Learned estimates of DFT results for possibly hypothetical materials (not calculations):

crystal  space group  functional  result
AlIn$_2$SbO$_6$  Fm$\bar{3}$m  ML-DFT-r2SCAN  high-frequency dielectric constant ε$_∞$ (r2SCAN) 5.66
Cu$_2$IrRuF$_{10}$  P2$_1$2$_1$2$_1$  ML-DFT-HSE06  electronic contribution to the dielectric constant 3.91
Mg$_4$V$_4$Cd$_4$S$_9$O$_9$  P2$_1$  ML-DFT-r2SCAN  high-frequency dielectric constant ε$_∞$ (r2SCAN) 4.58
Sr$_2$CrO$_3$Cl  P4/nmm  ML-r2SCAN+U and HSE06  electronic contribution to the dielectric constant 3.71